Machine-learning estimates, not calculations

Q: What does surrogate r2SCAN+rVV10 give for a Pt(001) coating on B-terminated ScB₂(112̄1) (remark: this method has passed no lab check, and failed one on pairs that react)?
A: The separation work is 5.1 J m-2.

Q: What does surrogate r2SCAN+rVV10 give for F-43m BN(110) on P21/c LaTaO4(001)?
A: The ideal work of separation (W_sep) is 0.7 J m-2.